This document contains no calculations or measurements, only machine-learned estimates of what each named method would give. Some random noise has been added.

Within the surrogate HSE06 approximation, the pair binding energy (neutral charge states, negative if unbound) for an extra Mn atom on the monolayer next to substitutional N on the Se site in monolayer MoSe2 takes the value 1.6 eV.
The table lists the surrogate r2SCAN interfacial segregation energy (energy at the preferred interface site, taking the semiconductor interior as zero) for the FeGe/Ge(001) heterointerface hosting a single Na interstitial (remark: an idealized interface) as -1.71 eV.
Q: What is the surrogate HSE06 neutral binding energy (referenced to the two isolated neutral defects, positive if pairing is favoured) for an interstitial Cu atom immediately neighbouring one Pt atom in place of a host Ge atom in SiGe? A: about 1.82 eV.
System: one W atom in an interstitial position at the interface that Si(110) forms with PtAl2 (remark: an idealized interface); functional: surrogate r2SCAN; bulk-to-interface transfer energy (dopant energy at the best interface site minus that in the semiconductor): -2.7 eV.
For the association energy (energy released on pairing, with all species neutral) for the 1NN complex of substitutional Ga on the Mo site with an added Zn atom on top of the layer in monolayer MoSe2, the surrogate HSE06 value is 2.4 eV.
Applied to an interstitial Ru atom at the interface between Sb (arsenic type) and Si(001) (remark: an idealized interface), surrogate r2SCAN gives the solute segregation energy (energy with the dopant at its preferred interface site less that with it in the semiconductor) as -0.88 eV.
The predicted defect-pair binding energy for the Au_B substitutional defect adjacent to the F_i defect in cubic BN (remark: all defects neutral), using surrogate HSE06, is about 2.0 eV.
The surrogate HSE06 value of the complex binding energy (sum of the two neutral formation energies minus that of the neutral pair) for one Bi atom in place of a host Si atom and a single vanadium atom replacing Ge side by side in SiGe is 1.32 eV.
The table lists the surrogate r2SCAN best-site segregation energy (interface minus semiconductor interior) for one Pd atom in an interstitial position at the boundary between SiGe(110) and a film of Hf2Cu (remark: an idealized interface) as -1.9 eV.
For a film of Rh(111) on orthorhombic perovskite-type SrHfO3(001) with 10.6 atoms/nm² of B at the interface (remark: this method failed a lab check: a work of adhesion's change between two substrates), we find the surrogate r2SCAN+rVV10 relaxed adhesion energy (work per area to split the interface, minimized over which surface keeps the impurity) to be 2.74 J/m2.
Surrogate HSE06 interstitial detachment energy (cost of moving the added interstitial far from the cluster, all species neutral) for the Sn2V cluster in germanium with the Cu_i defect attached: about 2.7 eV.
The surrogate HSE06 neutral-pair binding energy (positive when the pair is more stable than its separate neutral parts) for the 1NN complex of Ag at an interstitial site with vanadium on the Cd sublattice in zinc-blende CdTe is 0.3 eV.
The surrogate r2SCAN value of the interface segregation energy (referenced to the dopant inside the semiconductor, negative if the best interface site attracts it) for Be substituting for Si at the Si(001) face beneath a layer of amorphous Y0.6B0.4O1.5 (remark: an idealized interface; a learned potential made the glass) is -1.1 eV.
The surrogate HSE06 functional places the neutral-pair binding energy (positive when the pair is more stable than its separate neutral parts) for zinc-blende GaSb containing a single Pt interstitial and Se at a site normally held by Sb as nearest neighbours at 0.5 eV.
